These calculated values have been blurred a little, so none is exact

{"formula": "wurtzite GaN", "sg": "P63mc", "case": "Li_Ga substitution beside substitutional C on the N sublattice", "xc": "approximate HSE06", "remark": "C_N–Li_Ga(+3) can rearrange into a lower defect; C_N–Li_Ga can rearrange into a lower defect; the host may rearrange around C_N(+3)", "fixed-charge binding energy (q = +3) [eV]": 5.54}